Calculated results with some random noise added

approximate HSE06 predicts that the V_P defect next to Zn on the In sublattice in zinc-blende InP has a complex binding energy, Zn_In(-1) + v_P(+1) → Zn_In–v_P(0) of 0.93 eV.
approximate HSE06 predicts that Si on Hf's site next to Ta on Hf's site in monoclinic HfO2 has a neutral complex dissociation energy of 0.32 eV.
approximate HSE06 gives N substituting for Se next to a missing Zn atom in zinc-blende ZnSe (F-43m) (remark: the host may rearrange around N_Se–v_Zn(+1); N_Se–v_Zn can rearrange into a lower defect; the host may rearrange around v_Zn(+1)) a binding energy of the +1 complex of 1.83 eV.
approximate HSE06 gives the nearest-neighbour configuration of the Sb-on-Si substitution and interstitial H in SiGe, ordered as zinc blende (the real alloy is random) (remark: Sb_Si–H_i(0) can rearrange into a lower defect; Sb_Si–H_i can rearrange into a lower defect) a binding energy with pair and constituents neutral of 1.2 eV.
approximate HSE06 gives Ge on Zr's site next to N on O's site in monoclinic ZrO2 (remark: the host may rearrange around N_O(+3)) an energy lowering upon pairing, Ge_Zr(0) + N_O(+3) → Ge_Zr–N_O(+3) of 1.76 eV.
approximate HSE06 gives P on S's site next to Ti on Mo's site in bulk 2H-MoS2 (remark: P_S–Ti_Mo(-3) may not be converged) a binding energy (positive if they attract) (P_S(-1) + Ti_Mo(-2) → P_S–Ti_Mo(-3)) of -1.46 eV.
approximate HSE06 gives a complex of Hf on the Al site and a missing Al atom in θ-Al2O3 (remark: v_Al(+2) can rearrange into a lower defect; the host may rearrange around v_Al(+2)) a binding energy evaluated at the valence band's top of -0.77 eV.
approximate HSE06 gives the nearest-neighbour configuration of one Hf atom in place of a host Ga atom and a single Be atom replacing Ga in β-Ga2O3 (C2/m) a binding energy of the pair in charge state 0 of 0.43 eV.